1. Mn5Al2Si3 in P4/nmm, (104) surface: ML-r²SCAN isotropic part of the surface stress tensor (positive for tension) 0.89 N/m
2. monoclinic Ba3Sn2As4(100) in P2_1/c: ML-r2SCAN+rVV10 isotropic part of the surface stress tensor (positive for tension) 0.44 N/m
3. LaIrO3 in Pnma, (001) surface: ML-r2SCAN+U isotropic part of the surface stress tensor (positive for tension) 1.78 N/m
4. trigonal LiSr4Mg7ON7(01-11) in P3m1: ML-r²SCAN isotropic part of the surface stress tensor (positive for tension) 1.49 N/m
5. monoclinic YCr2As2(100) in Cm: ML-r²SCAN isotropic part of the surface stress tensor (positive for tension) 0.38 N/m
6. cubic SeAuPb(110) in F-43m: ML-r²SCAN isotropic part of the surface stress tensor (positive for tension) 0.65 N/m
7. SnVO(AsO4) in P-1, (001) surface: ML-r2SCAN+U isotropic part of the surface stress tensor (positive for tension) 0.43 N/m
8. orthorhombic Ca2GaN(021) in Cmcm: ML-r²SCAN isotropic part of the surface stress tensor (positive for tension) 0.58 N/m
9. orthorhombic LaRu(010) in Cmcm: ML-r²SCAN isotropic part of the surface stress tensor (positive for tension) 1.68 N/m
10. orthorhombic Zr3IrZn2(010) in Cmmm: ML-r²SCAN isotropic part of the surface stress tensor (positive for tension) 1.96 N/m
11. Hg2Co2O7 in Fd-3m, (311) surface: ML-r²SCAN isotropic part of the surface stress tensor (positive for tension) 0.93 N/m
12. monoclinic GaO3(20-1) in C2/m: ML-r2SCAN+U+rVV10 isotropic part of the surface stress tensor (positive for tension) 0.56 N/m
13. Zr2Ir in I4/mmm, (110) surface: ML-r²SCAN isotropic part of the surface stress tensor (positive for tension) 2.43 N/m
14. orthorhombic Pt2CoAl(001) in Immm: ML-r²SCAN isotropic part of the surface stress tensor (positive for tension) 1.42 N/m
15. monoclinic Sc2Nb3C4(001) in C2/m: ML-r²SCAN isotropic part of the surface stress tensor (positive for tension) 0.86 N/m
16. triclinic Al2As9(10-1) in P-1: ML-r2SCAN+rVV10 isotropic part of the surface stress tensor (positive for tension) 0.43 N/m
17. hexagonal Ti4CuZnN2(11-21) in P-6m2: ML-r²SCAN isotropic part of the surface stress tensor (positive for tension) 1.32 N/m
18. hexagonal Sn5Pb3Se(11-22) in P6_3/mcm: ML-r²SCAN isotropic part of the surface stress tensor (positive for tension) 0.35 N/m
19. triclinic Au4P3Se4(211) in P-1: ML-r²SCAN isotropic part of the surface stress tensor (positive for tension) 0.25 N/m
20. monoclinic Zn4MnS5(110) in Cm: ML-r2SCAN+rVV10 isotropic part of the surface stress tensor (positive for tension) 0.13 N/m
21. orthorhombic Sc2ReN(100) in Immm: ML-r²SCAN isotropic part of the surface stress tensor (positive for tension) 1.99 N/m
22. orthorhombic Sc2ZrN3(001) in Immm: ML-r²SCAN isotropic part of the surface stress tensor (positive for tension) 1.79 N/m
23. rhombohedral Fe3NiGe(01-12) in R-3m: ML-r²SCAN isotropic part of the surface stress tensor (positive for tension) 2.21 N/m
24. hexagonal Sr3GePPtAu(0001) in P6_3/mmc: ML-r2SCAN+rVV10 isotropic part of the surface stress tensor (positive for tension) 0.20 N/m
25. orthorhombic IrSbS3(210) in Pnma: ML-r2SCAN+rVV10 isotropic part of the surface stress tensor (positive for tension) 0.44 N/m
26. tetragonal zinc silicon phosphide(116) in I-42d: ML-r²SCAN isotropic part of the surface stress tensor (positive for tension) 1.36 N/m
27. Sc2Ti4Si3N3 in C2/c, (100) surface: ML-r²SCAN isotropic part of the surface stress tensor (positive for tension) 1.19 N/m
28. monoclinic gallium(III) oxide(100) in C2/m: ML-r²SCAN isotropic part of the surface stress tensor (positive for tension) 1.92 N/m
29. CuSiZn in R3m, (10-17) surface: ML-r²SCAN isotropic part of the surface stress tensor (positive for tension) 0.84 N/m
30. hexagonal LiMo2N3(11-21) in P6_322: ML-r²SCAN isotropic part of the surface stress tensor (positive for tension) 2.38 N/m
31. triclinic Pb3As4(Cl2H4)2(OH)2S8(100) in P-1: ML-r2SCAN+rVV10 isotropic part of the surface stress tensor (positive for tension) 0.14 N/m
32. tetragonal SrTl2C2(001) in I4/mcm: ML-r²SCAN isotropic part of the surface stress tensor (positive for tension) 0.41 N/m